{"formula": "Y4GaC2Bi", "sg": "P4mm, No. 99", "xc": "ML-PBEsol", "elastic shear modulus [GPa]": 45.9}